ML estimates for known or invented materials:

According to ML-r2SCAN with HSE06 band edges, the SiGe(110)/Ta$_{5}$Si$_{3}$ interface (remark: this method failed a lab check) has a Φ$_{Bn}$ of 0.6 eV.